# Surrogate-model predictions

Formula & Space group & Functional & Result \\
\hline
ScTiNbB6 & P6mm, No. 183 & ML-DFT (r2SCAN) & estimated band-gap energy 0.00 eV \\
Ba2AgAu3Si4 & P-4m2, No. 115 & ML-DFT (r2SCAN) & modulus of rigidity 39.7 GPa \\
ZrSe3 monolayer contacted by Ca2N & - & ML-r²SCAN+rVV10 & Wad (unrelaxed) 2.64 J m⁻² \\
Hf3Co3SiC6 & I4mm, No. 107 & ML-DFT-PBEsol & formation enthalpy -0.42 eV atom⁻¹ \\